Formula	Space group	Theory	Hole mass [m_e]
AlBiF<sub>6</sub>	R-3	ML-DFT-r2SCAN	2.61
lithium nitride	P6<sub>3</sub>/mmc	ML-DFT-r2SCAN	1.92
SnAl<sub>2</sub>Y<sub>3</sub>Tl<sub>3</sub>O<sub>14</sub>	P321	ML-DFT-r2SCAN	4.4
SrHfSc<sub>2</sub>O<sub>6</sub>	R-3	ML-DFT-r2SCAN	2.28
MoNb<sub>2</sub>Nd<sub>6</sub>O<sub>17</sub>	P1	ML-DFT-r2SCAN	6.3
MgCa<sub>2</sub>F<sub>6</sub>	Ima2	ML-r²SCAN+rVV10	7.1
C<sub>19</sub>H<sub>16</sub>O	Cc	ML-r²SCAN+rVV10	9.6
MoLiAu<sub>2</sub>F<sub>6</sub>	Fm-3m	ML-r²SCAN+U	3.8
ScKCl<sub>4</sub>	Pbcn	ML-r²SCAN+rVV10	6.8
BaKrF<sub>8</sub>	P422	ML-r²SCAN+rVV10	7.4
Cu<sub>4</sub>Cd<sub>7</sub>MnO<sub>12</sub>	Cc	ML-r²SCAN+rVV10	3.7
ScIn(PO4)2	I-4m2	ML-DFT-r2SCAN	2.70
GaLi<sub>4</sub>K<sub>2</sub>As<sub>3</sub>S<sub>9</sub>	P4/mnc	ML-DFT-r2SCAN	2.30
CuUTaO6	P42nm	ML-DFT-r2SCAN	12.6
Nb<sub>2</sub>Sr<sub>4</sub>O<sub>9</sub>	P-1	ML-DFT-r2SCAN	11.3
C<sub>7</sub>H<sub>13</sub>FS<sub>2</sub>O	P-1	ML-r²SCAN+rVV10	8.8
LiB3O5	Pna21	ML-DFT-r2SCAN	7.3
In2ThCl6	P21/c	ML-r²SCAN+rVV10	2.58
Ca2As3O6Cl	Pnma	ML-r²SCAN+rVV10	2.81
Sr<sub>4</sub>CdTe<sub>4</sub>O	Imm2	ML-r²SCAN+rVV10	0.77
KYLa<sub>4</sub>H<sub>16</sub>	Cmcm	ML-DFT-r2SCAN	0.76
boron oxide	Ia-3	ML-DFT-r2SCAN	9.5
TiGaIn<sub>2</sub>Se<sub>5</sub>	Cmc2<sub>1</sub>	ML-r²SCAN+rVV10	1.61
Ag<sub>2</sub>Li<sub>3</sub>P<sub>5</sub>H<sub>10</sub>O<sub>10</sub>	P3m1	ML-r²SCAN+rVV10	2.75